Properties predicted by machine learning:

ML-r2SCAN meta-GGA run on GaTiV2O6 (R3) (remark: without LO-TO splitting) finished: maximum zone-center phonon frequency (no LO-TO splitting) = 654 cm-1